Estimated by a model fitted to DFT

Fd-3m LiZn(110) on Pnma Pd3B(010) was studied in surrogate r²SCAN+rVV10, where its work of separation per unit area equals 3.01 J/m^2.
GeSe(100) covered by Au(110) was studied in surrogate r²SCAN+rVV10 (remark: this method failed a lab check: work of separation), where its work of separation per unit area equals 1.1 J/m^2.
Within surrogate r²SCAN+rVV10, polar orthorhombic ZrO2(110) covered by YPt2(100) (remark: this method failed a lab check: work of separation) is found to have a work of separation per unit area of 2.27 J/m^2.
RbBr(110) covered by TaS3(10-1) was studied in surrogate r²SCAN+rVV10 (remark: this method failed a lab check: work of separation), where its work of separation per unit area equals 0.26 J/m^2.